Estimated by a model fitted to DFT

Co2AlSi2(0001)/Sr2TiO4(001) interface; ML-estimated r2SCAN+rVV10 (remark: this method failed a lab check: work of separation); work of separation W_sep 1.2 J/m^2
ZnGa2Te4(100)/BaSnO3(100) interface; ML-estimated r2SCAN+rVV10; work of separation W_sep 0.41 J/m^2
Fm-3m VN(100) on Fm-3m SrF2(111); ML-estimated r2SCAN+rVV10 (remark: this method failed a lab check: work of separation); work of separation W_sep 0.61 J/m^2
P63/mmc Nb2AlC(10-10) on P4/mcc NbTe4(110); ML-estimated r2SCAN+rVV10; work of separation W_sep 1.19 J/m^2
Cu2CdGeTe4(110)/CdSnP2(110) interface; ML-estimated r2SCAN+rVV10; work of separation W_sep 0.92 J/m^2
R-3m Y2C(0001) on Cmcm ZrSi2(001); ML-estimated r2SCAN+rVV10; work of separation W_sep 2.42 J/m^2
NiSi(011)/CuMnAs(100) interface; ML-estimated r2SCAN+rVV10; work of separation W_sep 2.36 J/m^2
TmTl(110)/TiC(100) interface; ML-estimated r2SCAN+rVV10; work of separation W_sep 2.18 J/m^2
Sr(111) on top of LaPO4(001); ML-estimated r2SCAN+rVV10 (remark: this method failed a lab check: a work of adhesion's change between two substrates); work of separation W_sep 0.88 J/m^2
PtGe(001)/Zn(10-10) interface; ML-estimated r2SCAN+rVV10; work of separation W_sep 1.74 J/m^2
Ti3Se4(10-10)/Ti3InN(110) interface; ML-estimated r2SCAN+rVV10; work of separation W_sep 2.63 J/m^2
Nb(100)/MoP2(010) interface; ML-estimated r2SCAN+rVV10; work of separation W_sep 4.61 J/m^2